Estimated by a model fitted to DFT

| crystal | space group | system | method | result |
|---|---|---|---|---|
| polar orthorhombic HfO2 | Pca21 | Hf-site vacancy next to vanadium in an interstitial position | ML-HSE06 | pairing energy (> 0 is attractive) for neutral pair from neutral constituents 8.56 eV |
| θ-Al2O3 | C2/m | Zn_Al-Zr_Al complex | estimated HSE06 | complex binding energy for total charge 0 0.69 eV |